Surrogate-model predictions for possibly hypothetical materials (not first-principles results).

Nb₂O₉SrY₂ (No. 36), temp. 300 K | ML-r2SCAN | κ_L (isotopically pure): 2.07 W m⁻¹ K⁻¹
TlBF4 (Pnma), at 300 K | ML-r2SCAN | κ_L (isotopically pure): 0.55 W m⁻¹ K⁻¹
Rb3TlV2O8 (Cm), at 300 K | ML-r2SCAN | κ_L (isotopically pure): 0.68 W m⁻¹ K⁻¹
As₂SiSn (No. 156), temp. 300 K | ML-r2SCAN+rVV10 | κ_L (isotopically pure): 17.9 W m⁻¹ K⁻¹
KHoW2O8 (P21), at 300 K | ML-r2SCAN | κ_L (isotopically pure): 1.86 W m⁻¹ K⁻¹
BiCdCl₆Fr (No. 149), temp. 300 K | ML-r2SCAN+rVV10 | κ_L (isotopically pure): 0.55 W m⁻¹ K⁻¹
Ag₅Al₃As₁₀K₁₀Sc₂ (No. 15), temperature: 300 | ML-r2SCAN+rVV10 | isotropic average of the lattice thermal conductivity tensor at room temperature without isotopic disorder (phonon Boltzmann equation, r2SCAN meta-GGA): 0.59 W m⁻¹ K⁻¹
Cl₁₈EuNb₆Tl₂ (No. 148), temp. 300 K | ML-r2SCAN+U | κ_L (isotopically pure): 0.51 W m⁻¹ K⁻¹
H₉C₁₄BrN₄O (No. 14), temp. 300 K | ML-r2SCAN | κ_L (isotopically pure): 1.50 W m⁻¹ K⁻¹
K2HfSi3O9 (P63/m) | ML-r2SCAN | isotropic average of the lattice thermal conductivity tensor at room temperature without isotopic disorder (phonon Boltzmann equation, r2SCAN meta-GGA): 1.73 W m⁻¹ K⁻¹
KHoTe4 (P4/nbm), at 300 K | ML-r2SCAN+rVV10 | κ_L (isotopically pure): 1.41 W m⁻¹ K⁻¹
K₃PaS₈Sc₃ (No. 166), temp. 300 K | ML-r2SCAN+rVV10 | κ_L (isotopically pure): 2.96 W m⁻¹ K⁻¹
Ga₆S₃SeTe₂ (No. 9), temp. 300 K | ML-r2SCAN+rVV10 | κ_L (isotopically pure): 7.5 W m⁻¹ K⁻¹
Ca₇O₂₄Sn₇SrTi (No. 62), temp. 300 K | ML-r2SCAN | κ_L (isotopically pure): 3.9 W m⁻¹ K⁻¹
Be₄O₂₂Si₃SnV₄ (No. 4), temp. 300 K | ML-r2SCAN | κ_L (isotopically pure): 5.0 W m⁻¹ K⁻¹
GaO₄SiTl (No. 161), temperature: 300 | ML-r2SCAN | isotropic average of the lattice thermal conductivity tensor at room temperature without isotopic disorder (phonon Boltzmann equation, r2SCAN meta-GGA): 1.06 W m⁻¹ K⁻¹
Ag₂MgSe₄Si (No. 54), temp. 300 K | ML-r2SCAN | κ_L (isotopically pure): 0.46 W m⁻¹ K⁻¹
AsNbO₁₃Pb₄Sn₂ (No. 7) | ML-r2SCAN | isotropic average of the lattice thermal conductivity tensor at room temperature without isotopic disorder (phonon Boltzmann equation, r2SCAN meta-GGA): 1.09 W m⁻¹ K⁻¹
Cd₂CsRbSb₆Si₂ (No. 164), temp. 300 K | ML-r2SCAN+rVV10 | κ_L (isotopically pure): 0.95 W m⁻¹ K⁻¹
ZrTeS2 (P21/m), at 300 K | ML-r2SCAN+rVV10 | κ_L (isotopically pure): 7.3 W m⁻¹ K⁻¹
Sr3CdTeO6 (R-3c), at 300 K | ML-r2SCAN | κ_L (isotopically pure): 2.28 W m⁻¹ K⁻¹
sodium orthothiosilicate (Na₄SiS₄) (No. 114), temp. 300 K | ML-r2SCAN | κ_L (isotopically pure): 1.10 W m⁻¹ K⁻¹
Bi2MgTiO6 (P21/c), at 300 K | ML-r2SCAN | κ_L (isotopically pure): 2.07 W m⁻¹ K⁻¹
Cd₂Te₃Zn (No. 9) | ML-r2SCAN+rVV10 | isotropic average of the lattice thermal conductivity tensor at room temperature without isotopic disorder (phonon Boltzmann equation, r2SCAN meta-GGA): 4.1 W m⁻¹ K⁻¹